Surrogate-model predictions

P hopping via vacancies in TiO2 in P42/mnm (rutile, on Ti's site, paired with a vacancy of Ti, charge -3) was studied in estimated r2SCAN, where its migration barrier equals 2 eV.
Vacancy-mediated F_As (V_As partner) carrying total charge -1 in In0.5Ga0.5As, with In and Ga in alternate (001) planes (the real alloy is mostly random) was studied in ML-HSE06, where its migration barrier equals 2.42 eV.
A complex of the Mg_Hf substitutional defect and Li at a site normally held by Hf at nearest-neighbour separation in HfZrO4 in Pc (an ordered alloy) was studied in surrogate HSE06, where its equilibrium binding energy at mid-gap equals -0.75 eV.
The 0 state of Hf(i) in AlN (wurtzite) was studied in surrogate r2SCAN, where its diffusion barrier equals 1.85 eV.
The +1 state of As(i) in rhombohedral YOF was studied in ML-predicted r2SCAN, where its migration energy equals 1.49 eV.
Co(i) in the +3 charge state in HfO2 in P21/c (monoclinic) was studied in surrogate r2SCAN, where its long-range migration barrier equals 3.76 eV.
Ga occupying one C site next to Cr occupying one Si site in 3C-SiC was studied in ML-predicted HSE06 (remark: shallow levels aren't counted), where its 0/-1 thermodynamic level below the CBM equals 0.43 eV.
Within ML-predicted HSE06, As on Ge's site next to interstitial vanadium (V, which isn't a vacancy) in diamond-cubic Ge in Fd-3m (remark: shallow levels aren't counted) is found to have a trap level Et − Ev (+/0) of 0.54 eV.